non-crystalline Fe<sub>34</sub>Co<sub>24</sub>B<sub>42</sub> | ML-r²SCAN (remark: a learned potential made the glass) | formation energy: -0.04 eV/atom
CaGaSi<sub>2</sub>AuO<sub>8</sub> [No. 13] | ML-r²SCAN | shear modulus: 44.5 GPa
lead hafnate/K<sub>0.5</sub>Na<sub>0.5</sub>NbO<sub>3</sub> interface, pseudomorphic on KTaO<sub>3</sub>(001) | an ML model of a dielectric-dependent hybrid + spin-orbit coupling (remark: this method failed a lab check) | CBO (K<sub>0.5</sub>Na<sub>0.5</sub>NbO<sub>3</sub> − PbHfO<sub>3</sub>): -0.78 eV
Cd(0001) on BaO-ended BaZrO3(001) (cubic perovskite structure) | ML-r2SCAN+rVV10 with HSE06 band edges | φ<sub>Bn</sub>: 1.84 eV
SnGe<sub>2</sub>Te<sub>2</sub>Se [No. 36], neutral Se vacancy, under selenium-rich conditions | ML-r2SCAN+rVV10 | formation enthalpy: 2.06 eV
amorphous SiO<sub>2</sub>/HfO<sub>2</sub> with a mixed-oxide dipole layer (75% Pr, 25% Li) | ML-r²SCAN (remark: a learned potential made the glass; this method failed a lab check; the HfO2 is largely crystalline) | ΔVt: -0.718 V
P63/m Ti3Se4(10-10) on F-43m InAs(110) | ML-r2SCAN+rVV10 with HSE06 band edges (remark: this method failed a lab check) | φ<sub>Bn</sub>: -0.34 eV
C<sub>10</sub>H<sub>11</sub>Te<sub>3</sub>O<sub>3</sub> [No. 9] | ML-r2SCAN+rVV10 | conduction-band effective mass: 3.4 m_0
cubic TiW(110) [bcc (110)]/cubic cobalt monosilicide (100) | ML-r2SCAN+rVV10 (remark: this method failed a lab check) | work of separation W<sub>sep</sub>: 4.65 J m-2
BeGeAs<sub>2</sub> [No. 122], Sb-for-Ge substitution | ML-r2SCAN with HSE06 band edges (remark: further charges may be stable) | (+/0) CTL above the VBM: 1.16 eV
Be<sub>2</sub>Cd<sub>3</sub>HgTe<sub>6</sub> [No. 9] | ML-HSE | estimated E<sub>gap</sub>: 1.91 eV
scandium dodecaboride on top of SiGe(100) | ML-r2SCAN with HSE06 band edges (remark: this method failed a lab check) | φ<sub>Bn</sub>: 0.54 eV